Estimated by a model fitted to DFT

formula	symmetry	case	functional	result
monoclinic O2Zr	P2_1/c, no. 14	Sn_Zr-Ti_Zr pair	ML-predicted HSE06	binding energy Eb ((Sn_Zr-Ti_Zr)′′′ formed from Sn_Zr′′ + Ti_Zr′, positive if bound) -0.14 eV
AlN	-	Fe_Al-Zr_Al pair	ML-predicted HSE06	binding energy Eb (Fermi level in the middle of the gap, positive if bound) 0.29 eV
4H-SiC	P63mc	Ge on Si's site next to interstitial Li	estimated HSE06	binding energy Eb (neutral defects, positive if bound) 0.12 eV
m-HfO2	-	As_Hf-Sc_Hf pair	estimated HSE06	binding energy Eb ((As_Hf-Sc_Hf)^× formed from As_Hf^• + Sc_Hf′, positive if bound) 0.37 eV
theta-Al2O3	-	Hf_Al-Zn_Al pair	ML-estimated HSE06	binding energy Eb ((Hf_Al-Zn_Al)′ formed from Hf_Al^× + Zn_Al′, positive if bound) 0.21 eV
HfO4Zr	Pc, no. 7	Sb_Hf-V_O pair, alloy with ordered site occupancy	ML-predicted HSE06	binding energy Eb ((Sb_Hf-V_O)^• formed from Sb_Hf^• + V_O^×, positive if bound) 1.63 eV
molybdenite (MoS2)	P6_3/mmc, no. 194	complex formed by a H interstitial defect and a vanadium interstitial defect	ML-estimated HSE06	binding energy Eb (Fermi level at the valence band maximum, positive if bound) -0.39 eV
monoclinic Ga2O3	-	Si_O-Ni_i pair	estimated HSE06	binding energy Eb ((Si_O-Ni_i)^•••••• formed from Si_O^•••• + Ni_i^••, positive if bound) -1.9 eV
2H-S2W	-	In_W-N_S pair	ML-HSE06	binding energy Eb (neutral defects, positive if bound) 0.24 eV
BN	F-43m	In on B's site next to interstitial vanadium (V, which isn't a vacancy)	estimated HSE06	binding energy Eb (Fermi level at the conduction band minimum, positive if bound) 1.2 eV
zinc-blende GaP	F-43m	F on P's site next to Y on Ga's site	ML-HSE06	binding energy Eb ((F_P-Y_Ga)′′ formed from F_P′′ + Y_Ga^×, positive if bound) 1.3 eV
zinc-blende GeSi	-	Mg_Ge-V_Si pair, alloy with ordered site occupancy	surrogate HSE06	binding energy Eb ((Mg_Ge-V_Si)^× formed from Mg_Ge^× + V_Si^×, positive if bound) 1.91 eV